Rough figures, taken from calculations and perturbed at random

We ran approximate HSE06 on a complex of substitutional carbon on the oxygen sublattice and gallium at an aluminum site in alpha-Al2O3 (R-3c) and found that its thermodynamic -1/-2 level above the valence band is 4.72 eV.

When Si on Zr's site next to Ta on Zr's site in monoclinic ZrO2 is calculated with approximate HSE06, the binding energy (positive if they attract) (Si_Zr(-1) + Ta_Zr(0) → Si_Zr–Ta_Zr(-1)) is 0.44 eV.

We ran approximate HSE06 on a single O vacancy and the O monovacancy side by side in baddeleyite-type HfO2 and found that its fixed-charge binding energy for v_O(-2) + v_O(-1) → v_O–v_O(-3) is 0.54 eV.

We ran approximate HSE06 on substitutional S on the O sublattice beside As in place of one Si atom in alpha-quartz SiO2 (P3221) and found that its binding energy (positive if they attract) (As_Si(-1) + S_O(0) → As_Si–S_O(-1)) is 0.9 eV.